Estimated by a model fitted to DFT

rutile SnO2 [P42/mnm], Mg substituting for Sn beside substitutional In on the Sn sublattice / ML-predicted HSE06 / fixed-charge binding energy for In_Sn(0) + Mg_Sn(0) → In_Sn–Mg_Sn(0) 1.04 eV
β-Ga2O3, Y substituting for Ga immediately neighbouring the Be_Ga substitutional defect / ML-HSE06 / binding energy with pair and constituents neutral 0.31 eV
cubic AlAs, Be substituting for Al as a nearest neighbour of the Ta-on-Al substitution / ML-estimated HSE06 / binding energy (positive if they attract) (Be_Al(-1) + Ta_Al(+2) → Be_Al–Ta_Al(+1)) 0.67 eV
tungstenite (WS2) [P63/mmc], H_i defect immediately neighbouring interstitial Cr / estimated HSE06 / binding energy when E_F lies at mid-gap 1.31 eV